Machine-learning estimates, not calculations

Task: estimate the ML-predicted r2SCAN result for Pd on interstitial sites, q = 0 in zinc-blende GaAs.
Answer: long-range migration barrier 0.29 eV

Task: estimate the ML-estimated r2SCAN result for Ti on interstitial sites [+4] in tetragonal ZrO2.
Answer: migration barrier 2.51 eV